# Surrogate-model predictions for known or invented materials (not simulated directly)

Calculations on Cr₂Ge in Cmcm, #63 with ML-DFT-r2SCAN yield a plasma energy ħω_p of 2.42 eV.